Estimates, from a fitted model

# ML-estimated shear modulus G [GPa]; ML-estimated Young's modulus [GPa]
V0.94Ta0.06 (Im-3m, cubic) is 44 110
Cu0.06Ag1.93Te is 13 36
AlAg3F6 is 19 49
Te0.03Kr0.97 is 1.8 4.5
BeNiP2O7 is 57 140
AlPMo (Cmcm) is 110 260
Er0.1Y1.9O3 is 66 180
Y2Ge2Mg is 58 140
HoInSb2 is 27 71
Ba1.3Sm0.7CoO4 is 48 120
YbCo is 28 73
Yb0.95Gd0.05 is 11 25
VNbCr2O8 is 77 190
Ti6AlGeN4 is 120 300
CuTiO3 is 51 140
Eu0.92Ca0.08 is 8 20
EuMn4Co3Ge4 is 64 160
Mg2Si0.79Sn0.14Ge0.06Sb0.01 (Fm-3m, cubic) is 44 100
CuSi is 60 160
Pr2WAg4 is 25 69
SrLiF3 is 47 110
KH6Sb is 6.7 17
Nd2CoB9.4P0.6 is 140 340
Zr3SiC2 is 120 300
Sr2ZrO4 is 69 170
Ni4Sb5.98Sn6.02 is 44 110
Rb0.1K0.9LaS2 (R-3m, rhombohedral) is 23 59
Zn0.74Fe0.18Mg0.0456Cu0.0344Al1.99O4 is 100 260
Pt0.4Ru0.6 is 150 390
Ge0.66Sn0.34 is 36 90
CrCoPd is 78 210
Tb2Te2O7 is 41 100